Predictions of a model fitted to DFT for possibly hypothetical materials.

[ML-r2SCAN+rVV10] amorphous Ba80Zn20 oxide (remark: a learned potential made the glass): mass per unit volume = 5.57 g cm⁻³
[ML-DFT (r2SCAN)] Na3Ga(PO4)2 (P-1), Ga and Na on each other's sites, charge: 0: formation energy of a close antisite pair = 2.49 eV
[ML-hybrid DFT (HSE06)] CaSe₄Y₂ (Cmcm), arsenic substitutional on selenium (As(Se)) (remark: further charges may be stable): (1-/0) charge transition level above the VBM = 0.70 eV
[ML-r2SCAN+rVV10 with HSE06 band edges] cubic AgBr (100)/tetragonal ZrO₂ (101) heterointerface: E_v(AgBr) - E_v(ZrO₂) = 2.23 eV
[ML-DFT (r2SCAN)] CeNi₂Zn₅ (Immm): electrical resistivity at 300 K = 25.4 μΩ cm
[ML-r2SCAN with HSE06 band edges] Sc3RuC4 on β-Ga2O3(-201) (remark: this method failed a lab check): barrier height Φ_Bn = -0.36 eV
[ML-r2SCAN+rVV10] glassy Ge₁₈Sb₅₇Te₂₅ (at.%) (remark: a learned potential made the glass): modulus of elasticity = 30.8 GPa
[an ML model of a dielectric-dependent hybrid+SOC] Ca₀.₅Pb₀.₅Zr₀.₅Sn₀.₅O₃/LaLu₀.₂₅Sc₀.₇₅O₃ heterojunction grown on BaTiO₃(001) (remark: this method failed a lab check): E_c(LaSc₀.₇₅Lu₀.₂₅O₃) - E_c(Ca₀.₅Pb₀.₅Zr₀.₅Sn₀.₅O₃) = 1.17 eV
[ML-r2SCAN+U+rVV10] C₄F₆MoO₄ (P1̄): bulk elastic modulus = 14.5 GPa
[ML-r2SCAN+rVV10 with HSE06 band edges] cubic LiCl (100)/cubic AlAs (110) heterointerface: E_v(LiCl) - E_v(AlAs) = -3.74 eV
[ML-DFT (r2SCAN)] F₆TiTl₂ (Pmmm): m_e* = 11.8 m_e
[ML-DFT (r2SCAN)] glassy Si₀.₅₈Y₀.₃₇Al₀.₀₅O₁.₁₁N₀.₄₅ (remark: a learned potential made the glass): formation energy = -2.68 eV per atom
[ML-r2SCAN+rVV10] two-layer Hf₃S₂ (remark: this method failed a lab check): reversible work of separation per unit interface area = 0.496 J m⁻²
[ML-DFT (r2SCAN)] ordered RhIn₀.₂Al₀.₈ (P4/mmm): bulk elastic modulus = 203 GPa
[ML-r2SCAN+rVV10] two-layer VRhS₄ (remark: this method failed a lab check): reversible work of separation per unit interface area = 0.372 J m⁻²
[ML-r2SCAN+rVV10] cubic Li (100) on a hexagonal BN (0001) substrate (remark: this method failed a lab check): work of separation (WoS) = 0.21 J m⁻²
[ML-DFT (r2SCAN)] PS₂ (Pnma) (remark: without LO-TO splitting): highest Γ-point phonon frequency = 611 cm⁻¹
[ML-r2SCANh] Ga₃LaO₆ (C2/c) (remark: without LO-TO splitting): highest Γ-point phonon frequency = 805 cm⁻¹
[ML-r2SCAN, quasi-harmonic to first order] Be₇Ni₂Ta₃ (R3̄m): direction-averaged linear expansion coefficient α_L(300 K) computed with the r2SCAN functional = 7.7 ppm/°C
[ML-DFT (r2SCAN)] Au₂CsIn₅ (Immm): plasma energy ħω_p = 4.67 eV
[ML-r2SCAN+rVV10] cubic Rh (100) on a rhombohedral Bi₂Te₂S (0001) substrate (remark: this method failed a lab check): work of separation (WoS) = 2.12 J m⁻²
[ML-DFT (r2SCAN)] InO₁₄Ti₄Y₃ (C2/c): formation enthalpy = -3.41 eV per atom
[ML-r2SCAN with HSE06 band edges] Zr₃Cu₄Si₂/ZnSe (110) metal-semiconductor junction (remark: this method failed a lab check): barrier height Φ_Bn = 0.71 eV
[ML-hybrid DFT (HSE06)] Ga3CuF6 (P21/c): optical dielectric constant = 3.20